# Surrogate-model predictions for real and hypothetical materials (not simulated directly)

Calculations on hexagonal Y11Mg9Cu4 (space group P6/mmm) with ML-DFT (r2SCAN) yield a plasma frequency of 2.23 eV.

Calculations on a neutral O vacancy in Rh2O3 (space group R-3c) (O-rich) with ML-r2SCAN+U yield an E_form of 3.43 eV.

With ML-r2SCAN with HSE06 band edges, we obtain for a vacancy on the H sublattice (V_H) in monoclinic K3Sr2B3PH13 (space group Cm) (remark: further charges may be stable) a donor level (+1/0) above E_v of 2.24 eV.

Calculations on the (010) surface of HgCdTe2 (space group P21) (from the bulk band edges) with ML-hybrid DFT (HSE06) yield a valence band maximum below the vacuum level of 5.51 eV.

With ML-r2SCAN+rVV10, we obtain for orthorhombic RbAgZnCl4 (space group Fddd) a valence-band hole effective mass of 3.06 m0.

Calculations on monoclinic Cr2Mo4W3O18 (space group C2/m) with ML-hybrid DFT (HSE06) yield a predicted bandgap energy of 0.96 eV.

Calculations on Pd2Ni5Al3 (space group Ibam) with ML-DFT (r2SCAN) yield a predicted bandgap energy of 0.00 eV.

Calculations on the Ag0.5K0.5NbO3–BaSnO3 heterointerface grown on SrTiO3(001) with an ML model of a dielectric-dependent hybrid+SOC (remark: this method failed a lab check) yield a barrier height for holes going from K0.5Ag0.5NbO3 to BaSnO3 of 1.01 eV.

With ML-DFT (r2SCAN), we obtain for H in Cu at 900 K a segregation free energy at grain boundaries (ΔF_seg) of -0.19 eV.

With ML-HSE06+SOC, we obtain for the MgTe0.25Se0.75–AlSb heterointerface grown on In0.125Al0.875Sb(001) (remark: this method failed a lab check) a barrier height for holes going from MgSe0.75Te0.25 to AlSb of -1.60 eV.

Calculations on Ti2Y2O7/GaN with ML-r2SCAN with hybrid band edges (remark: a learned potential made the glass; this method failed a lab check) yield a conduction band discontinuity (Ti2Y2O7 relative to GaN) of 1.06 eV.

Calculations on a cubic Sr3BiTe(110) slab (space group Pm-3m) with ML-DFT (r2SCAN) yield a workfunction of 2.41 eV.

With ML-DFT (r2SCAN), we obtain for rhombohedral Ta2In4PdRu4Rh (space group R-3m) a shear modulus G of 75 GPa.

Calculations on Mn replacing Zn (Mn_Zn) in monoclinic LiTiZnPO6 (space group Cm) (defect formation energy minimized over growth conditions) with ML-r2SCAN with HSE06 band edges (remark: further charges may be stable) yield an energy of defect formation with the Fermi level at the gap centre of -0.20 eV.

With ML-r2SCAN+U, we obtain for the (010) surface of FeSbO4 (space group P2/c) a valence band maximum below the vacuum level of 7.45 eV.

With ML-DFT (r2SCAN), we obtain for cubic V3Ir4Ga8 (space group Pm-3m) a formation energy per atom of -0.43 eV atom⁻¹.